Task: estimate the ML-r2SCAN result for copper vanadium sulfide (Cu₃VS₄) (space group P4̄3m).
Answer: largest shear d 5.2 pC/N

Task: estimate the ML-r2SCAN result for Y3Pd2PbO12 (space group Imm2).
Answer: density 6.71 g/cm³

Task: estimate the ML-r2SCAN result for the Pd-Au-Al compound Pd₈Au₂Al (space group Immm).
Answer: absorption of a small sphere in water (400 to 700 nm) 18.3 μm²/μm³

Q: What does ML-r2SCAN give for HfSc2Te (space group Pnma)?
A: The lowest plasma frequency is 1.23 eV.

Q: What does ML-r2SCAN give for magnesium indium boride (MgIn₃B₂) (space group P6/mmm)?
A: The elastic constant (C44) is 7.6 GPa.

Q: What does ML-r2SCAN give for the (211) surface of Nd-Ni-In compound Nd₅Ni₆In₁₁ (space group F4̄3m)?
A: The tensile surface stress averaged over directions is 1.27 N/m.

Q: What does ML-r2SCAN+rVV10 give for YScTl2Te4 (space group R-3m)?
A: The vibrational free energy (1000 K) is -559 meV/atom.

Task: estimate the ML-r2SCAN result for AgBaTa₂O₇H (space group Ama2).
Answer: predicted least direct gap with spin-orbit coupling 1.87 eV